A machine-learned model estimated all of the following values to approximate the stated functional; they are not calculations or measurements. Some random noise has been added.

The short answer is that the ML-estimated HSE06 neutral-pair binding energy (positive when the pair is more stable than its separate neutral parts) for Re occupying one Si site with an extra F atom between lattice sites as its nearest neighbour in 3C-SiC is 2.0 eV.
The ML-estimated HSE06 value of the binding energy (separated minus paired, all defects neutral) for Ru on the Ge sublattice and the Co interstitial side by side in germanium is 0.82 eV.
Checked the ML-estimated r2SCAN interface segregation energy for the Cu (fcc)/Si(110) heterointerface hosting one Mn atom in an interstitial position (remark: an idealized interface) and got -1.53 eV.
For the defect-pair binding energy (all species neutral, positive for attraction) of a defect pair in zinc-blende BAs with N at a site normally held by As next to the Co interstitial, ML-estimated HSE06 yields 1.8 eV.
